Machine-learning estimates, not calculations

According to surrogate HSE06, a defect pair of interstitial Mn and Ca replacing Hf in monoclinic HfO2 [No. 14] (remark: shallow levels aren't counted) has an ε(+2/+1) − Ev of 1.99 eV.
At the estimated HSE06 level, a defect pair of Zn replacing C and Sn replacing Si in β-SiC (remark: shallow levels aren't counted) shows an ε(-1/-2) − Ev of 1.8 eV.
According to ML-estimated HSE06, In on Al's site next to Te on O's site in theta-Al2O3 [C2/m] (remark: shallow levels aren't counted) has an ε(+1/0) − Ev of 1.84 eV.